ML estimates for materials that may not exist:

formula & space group & method & remark & result \\
\hline
AgCuZn2O4 & I-42m & ML-DFT-r2SCAN & - & size of the spin polarisation at Fermi level 21.5 % \\
Ca2ZrBe2SnAu & Pmma & ML-DFT-r2SCAN & - & width of hyperbolic range 0.018 eV \\
ErCuS2 & Pnma & ML-DFT-r2SCAN & - & elastic constant (C12) 51 GPa \\
CoZn6Pt5 & P-3m1 & ML-DFT-r2SCAN & - & estimated band gap with spin-orbit coupling 0.00 eV \\
La2Pd2Pt15 & R-3m & ML-DFT-r2SCAN & - & width of hyperbolic range 0.000 eV \\
Zn2CrO5 & I41/a & ML-DFT-HSE06 & - & estimated least direct gap 2.98 eV \\
CaPtRh & P4/nmm & ML-DFT-r2SCAN & - & reflectance (550 nm) 63.6 % \\
ZnNiB10O14F6 & P21/c & ML-DFT-r2SCAN & - & electron polaron binding 362 meV \\
Ni2GaO2N & Cmc21 & ML-DFT-r2SCAN & - & largest clamped film e31f 0.86 C/m² \\
SrPd2As2 & I4/mmm & ML-DFT-r2SCAN & - & interband ε2 (0.75 eV) 16.8 \\
In0.375Al0.625As/GaAs0.8125Sb0.1875 interface grown on ZnSe0.75Te0.25(110) & - & ML-HSE06 + SOC & - & estimated second layer's gap 0.82 eV \\
amorphous Hf0.49W0.44Sc0.07O2.41 & - & ML-r2SCAN+rVV10 & a learned potential made the glass & mean coordination of the cations 5.69 \\